ML estimates for materials that may not exist:

| crystal | symmetry | system | theory | remark | result |
|---|---|---|---|---|---|
| Sn54Al23B23 glass (at.%) | - | - | ML-r²SCAN | a learned potential made the glass | energy of formation ΔE_f 0.17 eV per atom |
| InSiSe3 | P-31m | fluorine atom occupying a selenium lattice site (F_Se) | ML-DD-RSH-CAM | further charges may be stable | ε(+/0) − E_v 1.86 eV |
| CuGdSnSe3 | Pnma | - | ML-HSE06 | - | estimated E_gap 1.74 eV |
| LiMgCdAlO4 | Pc | - | ML-r²SCAN | - | bulk elastic modulus 108 GPa |
| LiSr2NTe | P4/mmm | (102) surface | ML-r²SCAN | - | ionization energy 2.60 eV |
| Sr4RhCuZn2 | P-6m2 | (30-31) surface | ML-r2SCAN+rVV10 | - | E_vac − E_F 2.73 eV |
| RbSiTe3 | Cc | - | ML-r2SCAN+rVV10 | - | ΔE_f -0.52 eV per atom |
| CaFeC2O6 | P-1 | - | ML-r2SCAN+U | - | bulk elastic modulus 99 GPa |